# Predictions of a model fitted to DFT for real and hypothetical materials (not first-principles results)

When the NiSi2(111)/1L-PtSe2 junction is calculated with ML-r2SCAN+rVV10 with HSE06 band edges (remark: this method failed a lab check), the n-type SBH is 0.81 eV. When monolayer Bi2Te3 on ZrN(100) is calculated with ML-r2SCAN+rVV10 with HSE06 band edges (remark: this method failed a lab check), the n-type SBH is -0.89 eV. When monolayer Sb2Te3 on ZrSiTe is calculated with ML-r2SCAN+rVV10 with HSE06 band edges (remark: this method failed a lab check), the n-type SBH is 0.39 eV. We ran ML-r2SCAN+rVV10 with HSE06 band edges on the Ti2CCl2/1L-WSSe (S side down) junction (remark: this method failed a lab check) and found that its n-type SBH is 0.72 eV. We ran ML-r2SCAN+rVV10 with HSE06 band edges on the CoSi2(111)/1L-MoTe2 junction (remark: this method failed a lab check) and found that its n-type SBH is 1.08 eV. When monolayer antimonene on Sn(101) is calculated with ML-r2SCAN+rVV10 with HSE06 band edges (remark: this method failed a lab check), the n-type SBH is 0.74 eV. We ran ML-r2SCAN+rVV10 with HSE06 band edges on the MoSi2(110)/1L-HfS2 junction (remark: this method failed a lab check) and found that its n-type SBH is 0.27 eV. When monolayer MoS2 on NiSi2(110) is calculated with ML-r2SCAN+rVV10 with HSE06 band edges (remark: this method failed a lab check), the n-type SBH is 0.73 eV.